β-Ga2O3(100)/GaRh3 interface; ML-r2SCAN; interfacial energy per unit area (γ_int): 1.9 J m⁻²
InAlAs2(001)/NiP3 interface; ML-r2SCAN; interfacial energy per unit area (γ_int): 0.8 J m⁻²